Estimates for ideal, clean interfaces

According to estimated r2SCAN+rVV10, TiSi2(111) [Fddd] on an orthorhombic YGe3(010) substrate has an ideal work of separation of 2.3 J/m².
According to estimated r2SCAN+rVV10, hexagonal Ta3AlC2(0001) on a cubic Co2MnSi(111) substrate has an ideal work of separation of 5.09 J/m².
At the estimated r2SCAN+rVV10 level, C2/m CuAl(10-1) on Pnnm RuSb2(010) (remark: this method failed a lab check: work of separation) shows an ideal work of separation of 1.61 J/m².
According to estimated r2SCAN+rVV10, cubic SrF2(110) on an orthorhombic BaTiO3(010) substrate has an ideal work of separation of 0.91 J/m².